Formula & Space group & System & Method & Remark & Donor level (0/+) above E$_{v}$ [eV] \\
\hline
Sr$_{4}$As$_{2}$O & I4/mmm, tetragonal & $\mathrm{Te_{As}}$ center & ML-DFT-HSE06 & further charges may be stable & 1.85 \\
Ca$_{2}$OTe & P4/nmm, tetragonal & $\mathrm{N_{O}}$ center & ML-r2SCAN+rVV10 with HSE06 band edges & further charges may be stable & 0.28 \\
ZnBe$_{3}$Se$_{4}$ & R3m, rhombohedral & $\mathrm{Se_{i}}$ center & ML-r2SCAN with HSE06 band edges & further charges may be stable & 0.31 \\
BeCd$_{2}$Te$_{3}$ & R$\bar{3}$m, rhombohedral & $\mathrm{Be_{Cd}}$ center & ML-DD-RSH-CAM & further charges may be stable & 0.01 \\